To the reader: each result here is what a machine-learned model estimates the named functional would give, not a calculation or measurement. Some random noise has been added.

When H on C's site next to interstitial Cu in 3C-SiC (F-43m) is treated with surrogate hybrid DFT (HSE06), the binding energy (positive if they attract) (between neutral defects) is about 3.6 eV.
For a single hafnium interstitial placed at the Mg-on-Si (111) interface (remark: an idealized interface), we find the surrogate DFT (r2SCAN) bulk-to-interface transfer energy (dopant energy at the best interface site minus that in the semiconductor) to be about -1.55 eV.
The table lists the surrogate DFT (r2SCAN) bulk-to-interface transfer energy (dopant energy at the best interface site minus that in the semiconductor) for arsenic on the Si sublattice at the interface between Zr (hcp) and Si (111) (remark: an idealized interface) as -1.5 eV.
Density functional theory with surrogate DFT (r2SCAN) puts the work of separation (relaxed separated slabs minus the joined interface, per unit area, with the impurity on its preferred side) for Ag (111)/C-terminated tungsten carbide-type WC (0001) with a sheet density of 1.2e15 chlorine atoms per cm² between film and substrate (remark: not checked against measurements) at 0.10 J m-2.
Surrogate hybrid DFT (HSE06) puts the pairing energy (neutral pair from neutral constituents, positive means attraction) for Nb at a substitutional site neighboring S at a substitutional site in Si at 2.3 eV.
Turning to the Ca5Ge3/SiGe (001) heterointerface hosting the Ni_i defect (remark: an idealized interface), the surrogate DFT (r2SCAN) dopant segregation energy (best interface site relative to the semiconductor interior, negative if the interface is preferred) amounts to about -1.1 eV.
The table lists the surrogate DFT (r2SCAN) segregation energy (dopant energy at the best interface site minus that inside the semiconductor) for an interstitial iron atom at the interface of Si (111) with an overlayer of PdCoO2 (remark: an idealized interface) as -0.5 eV.
